Machine-learning estimates, not calculations

hexagonal GaN, defect pair of gallium on the nitrogen site and gallium-site aluminum | ML-predicted HSE06 | binding energy (positive if they attract) (between neutral defects) -0.08 eV
zinc-blende SiGe (F-43m), B on Ge's site next to Bi on Ge's site, an ordered alloy | estimated HSE06 | binding energy (positive if they attract) (B_Ge(-1) + Bi_Ge(+1) → B_Ge–Bi_Ge(0)) 0.37 eV
monoclinic HfO2, defect pair of interstitial iron and hafnium-site titanium | surrogate HSE06 | binding energy (positive if they attract) (Ti_Hf(0) + Fe_i(+4) → Ti_Hf–Fe_i(+4)) 0.65 eV
diamond cubic Si, defect pair of interstitial copper and interstitial copper | ML-predicted HSE06 (remark: shallow levels aren't counted) | transition level below conduction band (+2/+1) 0.59 eV
4H-SiC, defect pair of interstitial oxygen and carbon-site selenium | ML-predicted HSE06 | binding energy (positive if they attract) (between neutral defects) 2.19 eV
zinc-blende GaAs (F-43m), Ca on Ga's site next to Mg on Ga's site | estimated HSE06 | binding energy (positive if they attract) (Fermi level at mid-gap) -0.33 eV
β-Ga2O3, defect pair of gallium-site scandium and gallium-site beryllium | ML-estimated HSE06 | binding energy (positive if they attract) (Be_Ga(-1) + Sc_Ga(0) → Be_Ga–Sc_Ga(-1)) 0.11 eV
tungstenite (WS2) (P6_3/mmc), defect pair of a tungsten monovacancy and tungsten-site arsenic | ML-estimated HSE06 | binding energy (positive if they attract) (As_W(0) + v_W(0) → As_W–v_W(0)) 0.4 eV
zinc-blende GaSb, defect pair of gallium-site boron and gallium-site aluminum | ML-estimated HSE06 | binding energy (positive if they attract) (Al_Ga(0) + B_Ga(0) → Al_Ga–B_Ga(0)) 0 eV
monoclinic ZrO2 (P21/c), Re on Zr's site next to interstitial N | estimated HSE06 | binding energy (positive if they attract) (between neutral defects) 2.12 eV
rutile GeO2, calcium–vacancy pair moving on the germanium sublattice, charge state -6 | estimated r2SCAN | migration barrier 2.46 eV
bixbyite In2O3 (Ia-3), defect pair of the oxygen self-interstitial and interstitial nickel | ML-predicted HSE06 | binding energy (positive if they attract) (Fermi level at the conduction band's bottom) 1.36 eV
alpha-quartz SiO2 (P3_221), defect pair of oxygen-site phosphorus and silicon-site germanium | ML-estimated HSE06 (remark: shallow levels aren't counted) | transition level above valence band (+4/+3) 0.08 eV
fcc Ir, phosphorus–vacancy pair moving on the iridium sublattice | ML-predicted r2SCAN | migration barrier 1.61 eV
ceria (CeO2) (Fm-3m), defect pair of cerium-site germanium and oxygen-site carbon | estimated HSE06 | binding energy (positive if they attract) (C_O(+4) + Ge_Ce(0) → C_O–Ge_Ce(+4)) 2.27 eV
fluorite CaF2, defect pair of calcium-site phosphorus and calcium-site boron | ML-estimated HSE06 (remark: shallow levels aren't counted) | transition level above valence band (+4/+2) 2.93 eV